Surrogate-model predictions

zinc-blende CdTe, Ta diffusing interstitially, 1+ charge state
functional: ML-estimated r2SCAN meta-GGA
migration barrier: 1.09 eV